Learned estimates of DFT results for known or invented materials.

When Au5Ga2Ge2 in Pmmn is calculated with ML-r²SCAN, the lowest bulk plasmon energy is 12 eV.

We ran ML-r2SCAN+rVV10 on trigonal Co1 Mo2 Ru1 S5 Sn2 in P3m1 and found that its lowest bulk plasmon energy is 20 eV.

When Ca2Cu3Ga4Sc in P-4m2 is calculated with ML-r²SCAN, the lowest bulk plasmon energy is 13 eV.

When rhombohedral La16 O15 in R-3m is calculated with ML-r²SCAN, the lowest bulk plasmon energy is 6 eV.

We ran ML-r2SCAN+rVV10 on Zr2Sb in P4/nmm and found that its lowest bulk plasmon energy is 17 eV.

When tetragonal Al1 In4 Pt1 in I4_1/amd is calculated with ML-r²SCAN, the lowest bulk plasmon energy is 12 eV.

When orthorhombic Ag2 In4 Pd2 Y3 in Immm is calculated with ML-r²SCAN, the lowest bulk plasmon energy is 12 eV.

When Lu6Pd2Si in P-62m is calculated with ML-r²SCAN, the lowest bulk plasmon energy is 13 eV.